Approximate values from a learned model for known or invented materials:

Calculations on Ba4Al6O12S in I-43m with ML-r²SCAN yield a vibrational free energy (600 K) of -55 meV/atom.
With ML-r²SCAN, we obtain for Ba5K2O8 in I4/mmm a r2SCAN gap without the coupling of 2.02 eV.
Calculations on Ra3SrS4 in Cmmm with ML-r2SCAN + spin-orbit coupling yield a conduction spin splitting coefficient α of 0.0000 eV Å.
Calculations on Nd3Mn4Sn4 in Immm with ML-r²SCAN yield a states at Fermi level with spin-orbit coupling of 0.534 per eV per atom.